Learned estimates of DFT results for real and hypothetical materials (not first-principles results):

La2Ni4SnP3 (space group P-4m2); ML-DFT (r2SCAN); estimated energy gap: 0.00 eV
Hf5CSb3 (space group #193); ML-DFT (r2SCAN); G-modulus: 64 GPa
Cu3Ga2IrO6 (space group #12); ML-r2SCAN+U; hole effective mass m_p*: 2.63 m0
GdAgPb (space group #186), lead vacancy hopping, path: the easiest; ML-r2SCAN on a learned potential's paths; migration energy: 1.53 eV
Gd2Ga (space group R-3m); ML-DFT (r2SCAN); G-modulus: 27.0 GPa
amorphous Hf68Al21Si11 oxide; ML-DFT (r2SCAN) (remark: a learned potential made the glass); zero-frequency dielectric constant: 14.9
S0.88Ga0.12 glass; ML-r2SCAN+D3 (remark: a learned potential made the glass); formation energy per atom (ΔE_f): -0.11 eV atom⁻¹
Au7Al (space group #225); ML-DFT (r2SCAN); estimated energy gap: 0.00 eV
hexagonal Ti(10-10) contact to cubic LiAlGe(110); ML-r2SCAN+rVV10 with HSE06 band edges (remark: this method failed a lab check); Schottky barrier Φ_n: 0.22 eV
TiS2/1L ZrNCl junction; ML-r2SCAN+rVV10 with HSE06 band edges (remark: this method failed a lab check); Schottky barrier Φ_n: 1.37 eV
In0.625Al0.125Ga0.25Sb/In0.5625Ga0.4375Sb on In0.8125Ga0.1875Sb(001); ML-HSE06 + spin-orbit coupling (remark: this method failed a lab check); valence band step from the second layer to the first layer: -0.08 eV
Ta5Ru6In (space group P2/m), (011) surface; ML-DFT (r2SCAN); E_surf: 2.33 J m-2
Lu3Si5 on AlGaN2(000-1); ML-r2SCAN with HSE06 band edges (remark: this method failed a lab check); Schottky barrier Φ_n: 1.22 eV
GaAs0.375Sb0.625/In0.375Al0.5625Ga0.0625As on InP(001); ML-HSE06 + spin-orbit coupling (remark: this method failed a lab check); conduction band step from the first layer to the second layer: 0.03 eV
Ge2P2Se6 (space group #14), selenium vacancy, defect formation energy minimized over growth conditions; ML-r2SCAN+rVV10 with HSE06 band edges (remark: further charges may be stable); defect formation energy at mid-gap: 0.64 eV
Pm-3m Na3OCl(110) on P63mc ZnO(11-20); ML-r2SCAN+rVV10 with HSE06 band edges; valence band step from the substrate to the film: 0.78 eV